Learned estimates of DFT results for real and hypothetical materials (not simulated directly)

amorphous SiO₂/HfO₂ interface modified by an oxide layer of 50 at.% Y and 50 at.% Ta on a cation basis
functional: ML-r2SCAN
remark: a learned potential made the glass; this method failed a lab check; the HfO2 is largely crystalline
gate threshold voltage shift: -0.194 V